Within ML-r2SCAN, BiFe(PO4)2 (P21/m) is found to have a net spin moment of 0.000 μB/atom.
Within ML-r2SCAN+rVV10, GeSe3Rb (P21) is found to have a net spin moment of 0.000 μB/atom.
Within ML-PBEsol, Y$_6$P$_5$ (C2/m, no. 12) is found to have a net spin moment of 0.001 μB/atom.
MgLi$_4$N$_2$ (R$\bar{3}$m, no. 166) was studied in ML-r2SCAN, where its net spin moment equals 0.000 μB/atom.
Within ML-r2SCAN+U, NiSr$_4$O$_5$ (C2/m, no. 12) is found to have a net spin moment of 0.000 μB/atom.
CaHo$_2$ (Cmcm, no. 63) was studied in ML-r2SCAN+rVV10 (remark: 4f moments left out), where its net spin moment equals 0.002 μB/atom.
Within ML-r2SCAN, Ca$_4$Si$_3$Sn$_3$Se$_8$S$_8$ (C2/m, no. 12) is found to have a net spin moment of 0.000 μB/atom.
Within ML-HSEsol, AlZn$_3$ (C2/m, no. 12) is found to have a net spin moment of 0.000 μB/atom.
AlRh$_2$Zn$_3$ (P$\bar{3}$m1, no. 164) was studied in ML-r2SCAN, where its net spin moment equals 0.000 μB/atom.
Within ML-r2SCAN, CoMn$_3$Ti$_4$ (Pmmm, no. 47) is found to have a net spin moment of 0.272 μB/atom.
Within ML-r2SCAN, MnMg$_3$O$_4$ (I$\bar{4}$3m, no. 217) is found to have a net spin moment of 0.000 μB/atom.
Within ML-vdW-DF3-opt2, SnZn$_2$ (P6$_3$/mmc, no. 194) is found to have a net spin moment of 0.000 μB/atom.